Predictions of a model fitted to DFT for known or invented materials (not first-principles results).

When Pt3GaSb (P21/m) is calculated with ML-DFT-HSE06, the estimated band gap is 0.0 eV. When Ca3Ge2As4 (C2/c) is calculated with ML-DFT-HSE06, the estimated band gap is 1.2 eV. We ran ML-DFT-HSE06 on BaYO(BO3) (No. 62) and found that its estimated band gap is 5.7 eV. When Na3Y2USe6 (No. 12) is calculated with ML-DFT-HSE06, the estimated band gap is 1.2 eV. When Ac2Hf2O7 (No. 227) is calculated with ML-GW (G0W0 from r2SCAN), the estimated band gap is 6.4 eV. When Ba3PF3 (No. 221) is calculated with ML-DFT-HSE06, the estimated band gap is 1.7 eV. When K2NaGeH3S2 (No. 108) is calculated with ML-HSEsol, the estimated band gap is 4.1 eV. When AgBi4Te2 (No. 143) is calculated with ML-DFT-HSE06, the estimated band gap is 0.0 eV.